Crystal; Space group; System; Functional; Ionization potential [eV]
Ag2TeSeS2(010) surface; Cc, #9; from the bulk band edges; ML-r2SCAN+rVV10; 5.77
Rb2WO4 (rubidium tungsten oxide); C2/m, #12; (100) facet, from the bulk band edges; ML-r2SCAN; 5.38
InAlN2 (indium aluminum nitride); I-42d, #122; (211) facet, from the bulk band edges; ML-HSE06; 6.14
Ba3Ge2Bi6O16(011) surface; P-1, #2; from the bulk band edges; ML-r2SCAN; 5.25
Na3InN2; Ia-3; (111) surface, from the bulk band edges; ML-r2SCAN; 2.78
SrTe (strontium telluride); Pnma, #62; (001) facet, from the bulk band edges; ML-r2SCAN+rVV10; 4.43
HgInGaTe4 (mercury indium gallium telluride); I-4, #82; (211) facet, from the bulk band edges; ML-r2SCAN+rVV10; 5.40
LiLa2FeO6 (lithium lanthanum iron oxide); R-3, #148; (40-41) facet, from the bulk band edges; ML-r2SCAN+rVV10; 6.22
RbBF4(101) surface; Pnma, #62; from the bulk band edges; ML-r2SCAN; 9.04
RaHgAs2O7; P-1; (010) surface, from the bulk band edges; ML-HSE06; 7.58
ScAsO3; Pnma; (101) surface, from the bulk band edges; ML-HSE06; 6.04
Sr2LaNa5S6 (strontium lanthanum sodium sulfide); C2/m, #12; (31-1) facet, from the bulk band edges; ML-HSE06; 5.26